Estimates, from a fitted model

Columns: ML-estimated band-gap energy [eV]; ML-estimated linear thermal expansion coefficient [10⁻⁶/K]; ML-estimated melting point [K]; ML-estimated Debye temperature [K]; ML-estimated highest Γ-point phonon frequency [wavenumbers]
La2InCrO6 | 2.62 10 2365 435 683
ZnMn(SeMoN)4 | 0.78 7.6 1590 354 714
KTa3Se2O12 | 3.98 10 1360 313 980
GeS0.1O1.9 | 4.66 6.9 1312 397 937
In0.78Ga0.9As0.22P0.1 | 0.58 15 543 208 273
SmCu3S2.8Se0.2 | 1.68 14 1397 285 323
Ba2SO5 (C2/m) | 5.52 17 1532 291 1187
Mg(BiSe3)2 | 0.63 14 989 179 267
Li2Yb2TiSO9 | 3.48 10 1609 453 1029
V0.01PdPt0.99F6 | 2.33 16 826 248 581
Ag4Te2.8HgSn2S4.2 | 0.78 11 924 152 344
Na0.9K0.1F (Fm-3m) | 10.73 33 1148 461 297
Nb2LiPSe10 | 1.22 18 976 186 504
CsCd0.16W1.84S6 | 1.74 21 1034 156 519
Na2Sn2S0.05Se4.95 | 2.01 21 808 166 269
Ca3Mg2(ClO2)2 (I4/mmm) | 6.26 15 1716 490 608
RbGaSe2 | 2.71 23 1065 174 273
Fe3Sb2H2O10 | 2.34 8 1394 535 1569
GeO | 1.97 16 1023 380 571
Ba2GaNbO6 | 3.68 10 2057 460 774
Ta3.2Nb0.8PbO11 | 3.42 3.9 1762 350 957
K2Ca3Ga2Si4O15 | 6.07 10 1649 478 1034
Sn0.05ZnGe0.95P2 | 1.98 6.4 1284 426 398
ordered Al0.8In0.2As | 2.15 4.8 1586 348 375